Estimated by a model fitted to DFT

[estimated r2SCAN] zinc-blende AlAs, Sn(i) with charge 0: migration enthalpy = 1.08 eV
[ML-predicted r2SCAN] CdTe (F-43m), interstitial Pt in charge state +2, zinc-blende: migration barrier = 0.81 eV
[surrogate r2SCAN] SiGe (F-43m), migration of interstitial Co, ordered zinc-blende, charge -1: long-range migration barrier = 0.66 eV
[ML-estimated HSE06] C (Fd-3m), Hf substituting C and migrating via a C vacancy in the -2 charge state, diamond-cubic: kinetic barrier to long-range diffusion = 8.74 eV
[surrogate r2SCAN] GaN (P63mc), W hopping via vacancies, wurtzite, on Ga's site, paired with a vacancy of Ga, charge 0: energy barrier for diffusion (excluding formation) = 2.87 eV
[estimated HSE06] SiC (P63mc), Na_Si-V_Si pair carrying total charge +1, 4H: rate-limiting migration barrier = 5.32 eV
[ML-r2SCAN] ZrO2 (P21/c), Fe atom at an interstitial site in charge state +1, monoclinic: kinetic barrier to long-range diffusion = 2.7 eV
[ML-r2SCAN] Sc2O3 (Ia-3), interstitial W diffusion, bixbyite, charge +3: migration barrier = 2.33 eV